ML estimates for real and hypothetical materials (not simulated directly)

With ML-DFT (r2SCAN), we obtain for a-Co0.65B0.19P0.16 (remark: a learned potential made the glass; the modulus is about 15% above a fully relaxed glass's) a Young's modulus of 184 GPa. Calculations on B1 Sn2 Ti6 (100) in Fm-3m, #225 with ML-DFT (r2SCAN) yield a surface formation energy of 1.75 J/m^2. Calculations on Hf4 N2 Zn1 in R-3m, #166 with ML-DFT (r2SCAN) yield a shear modulus G of 96 GPa. Calculations on MgZn5Be4S10 in Cm with ML-r2SCAN+rVV10 yield a K_0 of 85 GPa. Calculations on S2 Tl1 Y1 in R-3m, #166 with ML-DFT (r2SCAN) yield a conduction-band effective mass of 0.97 m_e. With ML-DFT (r2SCAN), we obtain for Au1 Tl1 (10-12) in P6_3/mmc, #194 a workfunction of 4.01 eV. With ML-hybrid DFT (HSE06), we obtain for O on As's site in MgSiAs2 in I-42d (remark: further charges may be stable) a trap level E_t − E_v (+/0) of 0.66 eV. With ML-r2SCAN+rVV10 with HSE06 band edges, we obtain for P-6m2 WN(0001) on P-62m SrAs(10-10) (remark: this method failed a lab check) a Schottky barrier to the conduction band of -0.10 eV. Calculations on amorphous As17Sb5Te78 with ML-r2SCAN+D3 (remark: a learned potential made the glass) yield a predicted band gap (tail states excluded) of 0.87 eV. Calculations on O4 Ru1 Sb1 in P2_1/c, #14 with ML-r2SCAN and PBEsol+U yield an electronic contribution to the dielectric constant of 10.0. Calculations on amorphous B68Mg15Al13Si4 oxynitride with 32% N with ML-r2SCAN+rVV10 (remark: a learned potential made the glass) yield a Young's modulus of 82 GPa. Calculations on amorphous Ge19As4S55Se22 with ML-r2SCAN+rVV10 (remark: a learned potential made the glass) yield a dens. of 2.98 g cm⁻³. Calculations on Fm-3m ThN(100) on P42/mnm GeO2(110) with ML-r2SCAN+rVV10 with HSE06 band edges (remark: this method failed a lab check) yield a Schottky barrier to the conduction band of 0.07 eV. Calculations on the (20-1) surface of Fe7Ge3 in C2/m with ML-DFT (r2SCAN) yield a surface formation energy of 1.47 J/m^2. Calculations on a-Fe0.65W0.24Ti0.08Mo0.03 with ML-DFT (r2SCAN) (remark: a learned potential made the glass) yield an E_form of 0.25 eV/atom. Calculations on the FeAl3Si2 (001) [Pbcn]/BiTaO4 (010) [Pnna] contact with ML-r2SCAN+rVV10 with HSE06 band edges (remark: this method failed a lab check) yield a Schottky barrier to the conduction band of 0.95 eV. Calculations on silicon vacancy migration in Be1 O5 Si1 Sn1 in P2_1/m, #11 (ion charge: 2, path: the easiest) with ML-r2SCAN on a learned potential's paths yield an activation energy for migration of 2.72 eV. Calculations on Cd0.875Mg0.125Se0.25Te0.75/In0.625Al0.375Sb on In0.875Ga0.125Sb(001) with ML-HSE06+SOC (remark: this method failed a lab check) yield a valence-band offset (Cd0.875Mg0.125Se0.25Te0.75 minus In0.625Al0.375Sb) of -0.73 eV. Calculations on B1 C1 Nb1 Ta1 in I4/mmm, #139 with ML-DFT (r2SCAN) yield a ρ(300 K) of 20.3 μΩ cm. Calculations on Al1 N4 Ta1 Zn2 in Pmn2_1, #31 with ML-DFT (r2SCAN) (remark: without LO-TO splitting) yield a highest optical phonon frequency at Γ of 848 cm-1. Calculations on MgInAlAs2Te in P-1 with ML-r2SCAN+rVV10 yield a hole eff. mass of 0.71 m_e. With ML-hybrid DFT (HSE06), we obtain for substitutional tungsten on the sodium site in B1 Na2 O3 Rb1 in Pmmn, #59 (remark: further charges may be stable) a trap level E_t − E_v (+/0) of 3.91 eV. Calculations on Bi3GeS6 in R-3 with ML-r2SCAN+rVV10 yield a shear modulus G of 12.9 GPa. With ML-r2SCAN+rVV10, we obtain for ordered GaTe0.5Se2.5 (1-10) in P1, #1 a surface formation energy of 0.33 J/m^2.